Learned estimates of DFT results for materials that may not exist (not first-principles results).

crystal & symmetry & system & theory & remark & result \\
\hline
Ca12Cu5In & Immm & - & ML-r2SCAN & - & rigidity modulus 14.6 GPa \\
film of BaSnO$_{3}$ (100) on KF (100) & - & - & ML-r²SCAN+rVV10 with HSE06 band edges & - & band offset VBM(BaSnO$_{3}$) − VBM(KF) 3.11 eV \\
Ti3Al6CdCu3Ag3 & R3m & (11-20) surface & ML-RPBE & - & DFT (RPBE) adsorption energy for O* -1.98 eV \\
amorphous Ge$_{29}$As$_{6}$Te$_{65}$ (at.%) & - & - & ML-HSE06 & a learned potential made the glass & estimated band gap excluding tail states 1.25 eV \\
β-Al$_{x}$In$_{1-x}$GaO$_{3}$ (x = 0.5)–β-(Al$_{x}$Ga$_{1-x}$)$_{2}$O$_{3}$ (x = 0.375) heterointerface on β-Al$_{1.25}$Ga$_{0.75}$O$_{3}$(001) & - & - & an ML model of a dielectric-dependent hybrid+SOC & this method failed a lab check & band offset VBM(β-Al$_{0.5}$In$_{0.5}$GaO$_{3}$) − VBM(β-Al$_{0.75}$Ga$_{1.25}$O$_{3}$) 0.39 eV \\
Ge–In$_{0.375}$Ga$_{0.625}$As$_{0.75}$Sb$_{0.25}$ heterointerface on GaAs(001) & - & - & ML-HSE06+SOC & this method failed a lab check & band offset CBM(In$_{0.375}$Ga$_{0.625}$As$_{0.75}$Sb$_{0.25}$) − CBM(Ge) -0.22 eV \\
Os (0001) contact to ScVO$_{4}$ (101) & - & - & ML-r²SCAN+rVV10 with HSE06 band edges & this method failed a lab check & n-type Schottky barrier height 0.55 eV \\
Ca0.5Pb0.5TiO3/NaTa0.5Sb0.5O3 on LSAT(001) & - & - & an ML model of a dielectric-dependent hybrid+SOC & this method failed a lab check & band offset CBM(NaTa$_{0.5}$Sb$_{0.5}$O$_{3}$) − CBM(Ca$_{0.5}$Pb$_{0.5}$TiO$_{3}$) 1.09 eV \\
monolayer HfS$_{2}$ on a Cr (110) electrode & - & - & ML-r²SCAN+rVV10 with HSE06 band edges & this method failed a lab check & n-type Schottky barrier height 0.49 eV \\
YIrIn & Pnma & In and Ir on each other's sites, charge: 0 & ML-r2SCAN & - & formation energy of a pair of neighbouring anti-site defects 1.64 eV \\
ordered W$_{0.5}$Mo$_{0.5}$Se$_{2}$ & P$\bar{6}$m2, no. 187 & hydrogen interstitial & ML-DD-RSH-CAM & further charges may be stable & acceptor ionization energy (0/-) 1.41 eV \\
GdGaGe2 & P4/mmm & - & ML-r²SCAN, quasi-harmonic to first order & - & r2SCAN-calculated average linear thermal expansivity at T = 300 K 18.2 ppm/°C \\
Sr3V2O8 & R-3 & Sr on V's site & ML-HSE06 & further charges may be stable & (+/0) CTL above the VBM 2.18 eV \\
Co$_{2}$MnSb (1 1 0) & Fm$\bar{3}$m, no. 225 & - & ML-RPBE & - & DFT (RPBE) adsorption energy for O* -0.22 eV \\
ReSb$_{5}$O$_{12}$(SO$_{4}$)$_{4}$ & P$\bar{1}$, no. 2 & - & ML-r²SCAN+rVV10 & - & electron effective mass 2.21 m_e \\
LuCaO$_{3}$ & P2$_{1}$/c, no. 14 & interchange of one Lu atom and one Ca atom, charge: 0 & ML-r²SCAN+U & - & formation energy of a pair of neighbouring anti-site defects 0.44 eV \\
Ni$_{63}$Si$_{31}$B$_{6}$ glass (at.%) & - & - & ML-r2SCAN & a learned potential made the glass & ΔE$_{f}$ -0.36 eV per atom \\
La2MgRu3Sn4 & Cmmm & - & ML-r2SCAN & - & bulk modulus B 97 GPa \\
Ni$_{3}$Sn$_{4}$ (100)/Bi (01$\bar{1}$2) interface & - & - & ML-r²SCAN+rVV10 & this method failed a lab check & work of separation (WoS) 1.64 J m-2 \\
Ba2AgAl & R3m & - & ML-r²SCAN+rVV10 & - & bulk modulus B 14.4 GPa \\
Re (10$\bar{1}$0) contact to SiC$_{2}$N$_{4}$ (110) & - & - & ML-r²SCAN+rVV10 with HSE06 band edges & this method failed a lab check & n-type Schottky barrier height 2.96 eV \\
tin & I4$_{1}$/amd, no. 141 & dilute solid solution of cobalt & ML-r2SCAN & - & enthalpy of solution from the pure element 1.30 eV \\
TaMoN deposited on AlGaSb$_{2}$ (001) & - & - & ML-r²SCAN with HSE06 band edges & this method failed a lab check & n-type Schottky barrier height 0.50 eV \\
CuAl$_{3}$TeS$_{4}$ & C2, no. 5 & copper-on-aluminum antisite defect & ML-HSE06 & further charges may be stable & (+/0) CTL above the VBM 0.07 eV \\
HgBeO$_{2}$ (1 0 1) & P4$_{1}$2$_{1}$2, no. 92 & - & ML-r²SCAN+rVV10 & - & E$_{vac}$ − E$_{VBM}$ 6.39 eV \\
Ca2LaSiS5 & Cmc21 & - & ML-r²SCAN+rVV10 & - & plasma energy ħω_p 2.13 eV \\
crystalline MoC/ZrO$_{2}$ stack, interfacial oxygen 2 nm⁻² & - & - & ML-r2SCAN & a learned potential made the glass; this method failed a lab check & metal gate effective work function 4.07 eV \\
amorphous La$_{2}$O$_{3}$–TiO$_{2}$–ZrO$_{2}$ (53.8 mol% La$_{2}$O$_{3}$, 29.2 mol% TiO$_{2}$, 16.9 mol% ZrO$_{2}$) & - & - & ML-r2SCAN & a learned potential made the glass & ε$_{s}$ 25.2 \\
NiCu$_{3}$ & Pm$\bar{3}$m, no. 221 & - & ML-r2SCAN & - & estimated E$_{gap}$ 0.00 eV \\
film of HfSiO$_{4}$ (110) on Na$_{4}$OI$_{2}$ (001) & - & - & ML-r²SCAN+rVV10 with HSE06 band edges & - & band offset VBM(HfSiO$_{4}$) − VBM(Na$_{4}$OI$_{2}$) -3.93 eV \\
Mg in Pt at 750 K & - & - & ML-r2SCAN & - & grain-boundary segregation free energy ΔG$_{seg}$ 0.05 eV \\
MgZr$_{2}$Te$_{4}$ & Cm, no. 8 & - & ML-r²SCAN+rVV10 & - & rigidity modulus 26.4 GPa \\